Estimated by a model fitted to DFT

formula, symmetry, case, functional, result
zinc-blende AlAs, F-43m, Ga on As's site next to interstitial K, ML-DFT-HSE06, "binding energy Eb (Ga_As⁰ + K_i⁺ → (Ga_As–K_i)⁺, positive = bound) 0.34 eV"
α-GaN, -, C_i-Zn_Ga complex, estimated DFT-HSE06, "binding energy Eb (neutral pair from neutral constituents, positive = bound) 2.7 eV"
diamond cubic Si, -, H_i-La_Si complex, ML-estimated DFT-HSE06, "binding energy Eb (neutral pair from neutral constituents, positive = bound) 1.78 eV"
4H-SiC, -, Ru_C-Cl_C complex, ML-predicted DFT-HSE06, "binding energy Eb (Cl_C⁰ + Ru_C⁻ → (Cl_C–Ru_C)⁻, positive = bound) 1.09 eV"
α-quartz SiO2, P3221, C on O's site next to interstitial O, ML-predicted DFT-HSE06, "binding energy Eb (neutral pair from neutral constituents, positive = bound) 4.55 eV"
ZnGaInO4, P2/m, "Ta_Zn-B_In complex, an ordered alloy", estimated DFT-HSE06, "binding energy Eb (EF at the VBM, positive = bound) 0.14 eV"
α-quartz GeO2, P3121, As on Ge's site next to Y on Ge's site, ML-estimated DFT-HSE06, "binding energy Eb (As_Ge⁺ + Y_Ge⁰ → (As_Ge–Y_Ge)⁺, positive = bound) 0.66 eV"
monoclinic HfO2, -, Ni_i-Sc_Hf complex, surrogate DFT-HSE06, "binding energy Eb (neutral pair from neutral constituents, positive = bound) 3.34 eV"
monoclinic ZrO2, P21/c, Cr_i-Si_Zr complex, ML-DFT-HSE06, "binding energy Eb (Si_Zr⁰ + Cr_i⁺ → (Si_Zr–Cr_i)⁺, positive = bound) 1.05 eV"
bixbyite In2O3, -, Cl_O-Ag_In complex, ML-DFT-HSE06, "binding energy Eb (Fermi level at the host's own trapped hole's level, positive = bound) 0.17 eV"
α-Al2O3, R-3c, Ca on Al's site next to Lu on Al's site, ML-estimated DFT-HSE06, "binding energy Eb (Ca_Al⁺ + Lu_Al⁺ → (Ca_Al–Lu_Al)²⁺, positive = bound) 0.18 eV"
wurtzite AlN, P63mc, Ge on Al's site next to interstitial Li, surrogate DFT-HSE06, "binding energy Eb (EF at the VBM, positive = bound) -0.55 eV"
wurtzite ZnO, P63mc, interstitial H next to interstitial K, ML-DFT-HSE06, "binding energy Eb (neutral pair from neutral constituents, positive = bound) -0.33 eV"
BN, F-43m, Mg on B's site next to interstitial Li, ML-predicted DFT-HSE06, "binding energy Eb (Mg_B⁻ + Li_i⁺ → (Mg_B–Li_i)⁰, positive = bound) 1.48 eV"